Estimates for ideal, clean interfaces

YAlO₃(100) [Pnma]/Ca₂Nb₂O₇(110) [Fd3̄m] was studied in ML-estimated r2SCAN+rVV10, where its work of separation (WoS) equals 1.16 J/m^2. Fd-3m ZrW2(110) on Pm-3n Nb3Pt(110) was studied in ML-estimated r2SCAN+rVV10, where its work of separation (WoS) equals 6.26 J/m^2. Within ML-estimated r2SCAN+rVV10, ThN(100) [Fm3̄m]/Ti₃AlC₂(0001) [P6₃/mmc] is found to have a work of separation (WoS) of 2.33 J/m^2. Within ML-estimated r2SCAN+rVV10, P63/mmc Re(0001) on Pm-3m PrMg(100) is found to have a work of separation (WoS) of 3.13 J/m^2. BaAgSb(0001) [P6₃/mmc]/MgCl₂(0001) [P3̄m1] was studied in ML-estimated r2SCAN+rVV10, where its work of separation (WoS) equals 0.26 J/m^2. Within ML-estimated r2SCAN+rVV10, a CuZn(110) coating on tungsten carbide-structured TaN(101̄0) (remark: this method has passed no lab check, and failed one on pairs that react) is found to have an interfacial cleavage energy of 1.79 J/m^2. Within ML-estimated r2SCAN+rVV10, WC(112̄0) [P6̄m2]/Ru₇B₃(0001) [P6₃mc] is found to have a work of separation (WoS) of 5.38 J/m^2. Ni₂B(110) [I4/mcm]/V₃B₄(112) [Immm] was studied in ML-estimated r2SCAN+rVV10, where its work of separation (WoS) equals 5.03 J/m^2. a Ca(001) coating on baddeleyite-structured ZrO₂(1̄11) was studied in ML-estimated r2SCAN+rVV10 (remark: this method failed a lab check: a work of adhesion's change between two substrates), where its interfacial cleavage energy equals 1.31 J/m^2. Within ML-estimated r2SCAN+rVV10, HfO₂(101) [P4₂/nmc]/CaIn₂P₂(0001) [P6₃/mmc] is found to have a work of separation (WoS) of 1.04 J/m^2. Within ML-estimated r2SCAN+rVV10, Ru(0001) on HfSi2(101) (C49 structure) (remark: this method has passed no lab check, and failed one on pairs that react) is found to have an interfacial cleavage energy of 4.31 J/m^2. Within ML-estimated r2SCAN+rVV10, Zr(101̄1) [P6₃/mmc]/MoN(101̄0) [P6₃mc] is found to have a work of separation (WoS) of 4.38 J/m^2. LaRh₂(111) [Fd3̄m]/Cr₃C₂(001) [Pnma] was studied in ML-estimated r2SCAN+rVV10, where its work of separation (WoS) equals 3 J/m^2. a Pb(001) coating on BeO(112̄0) was studied in ML-estimated r2SCAN+rVV10 (remark: this method failed a lab check: a work of adhesion's change between two substrates), where its interfacial cleavage energy equals 0.35 J/m^2. Within ML-estimated r2SCAN+rVV10, a Ba(110) coating on MoO₃(100) (remark: this method failed a lab check: a work of adhesion's change between two substrates) is found to have an interfacial cleavage energy of 3.84 J/m^2. I41md NbP(101) on P-4m2 AlInAs2(100) [zincblende (110)] was studied in ML-estimated r2SCAN+rVV10 (remark: this method failed a lab check: work of separation), where its work of separation (WoS) equals 2.05 J/m^2. Within ML-estimated r2SCAN+rVV10, Sc₅Si₃(101̄0) [P6₃/mcm]/SrPd₂(110) [Fd3̄m] is found to have a work of separation (WoS) of 3.32 J/m^2. Fm-3m LiF(100) on P4/nmm NdSF(001) was studied in ML-estimated r2SCAN+rVV10, where its work of separation (WoS) equals 0.35 J/m^2. Within ML-estimated r2SCAN+rVV10, a Zn(0001) coating on CaO(001) (remark: this method failed a lab check: a work of adhesion's change between two substrates) is found to have an interfacial cleavage energy of 0.75 J/m^2. TaNi₂(001) [I4/mmm]/TiSi₂(010) [Fddd] was studied in ML-estimated r2SCAN+rVV10, where its work of separation (WoS) equals 4.2 J/m^2. R-3m BaGeF6(01-12) on R-3m LiCoO2(0001) was studied in ML-estimated r2SCAN+rVV10, where its work of separation (WoS) equals 0.55 J/m^2. CoGe(001) [C2/m]/SnNb₂O₆(100) [C2/c] was studied in ML-estimated r2SCAN+rVV10 (remark: this method failed a lab check: work of separation), where its work of separation (WoS) equals 1.4 J/m^2. HoRh(110) [Pm3̄m]/SrWO₄(101) [I4₁/a] was studied in ML-estimated r2SCAN+rVV10 (remark: this method failed a lab check: work of separation), where its work of separation (WoS) equals 1.04 J/m^2. Within ML-estimated r2SCAN+rVV10, TaRu(110) [P4/mmm]/HfSiO₄(101) [I4₁/amd] (remark: this method failed a lab check: work of separation) is found to have a work of separation (WoS) of 2.21 J/m^2. RhTe(101̄0) [P6₃/mmc]/InGaO₃(0001) [P6₃/mmc] was studied in ML-estimated r2SCAN+rVV10 (remark: this method failed a lab check: work of separation), where its work of separation (WoS) equals 0.74 J/m^2. Imma MgB7(011) on P42/mnm MgH2(110) was studied in ML-estimated r2SCAN+rVV10, where its work of separation (WoS) equals 2 J/m^2. Within ML-estimated r2SCAN+rVV10, P6/mmm ThIr5(0001) on P63/mmc Ta2AlC(0001) is found to have a work of separation (WoS) of 6.86 J/m^2. Within ML-estimated r2SCAN+rVV10, I41md NbAs(103) on R-3c InF3(10-11) (remark: this method failed a lab check: work of separation) is found to have a work of separation (WoS) of 1.16 J/m^2. R-3m RbLuO2(10-14) on I41/amd HfSiO4(101) was studied in ML-estimated r2SCAN+rVV10, where its work of separation (WoS) equals 1.46 J/m^2. AlP(110) [F4̄3m]/Y₂O₃(110) [Ia3̄] was studied in ML-estimated r2SCAN+rVV10, where its work of separation (WoS) equals 2.12 J/m^2. Within ML-estimated r2SCAN+rVV10, a Hf(0001) coating on Ta₂O₅(100) (remark: this method failed a lab check: a work of adhesion's change between two substrates) is found to have an interfacial cleavage energy of 2.95 J/m^2. NdSb(100) [Fm3̄m]/W(110) [Im3̄m] was studied in ML-estimated r2SCAN+rVV10, where its work of separation (WoS) equals 2.49 J/m^2.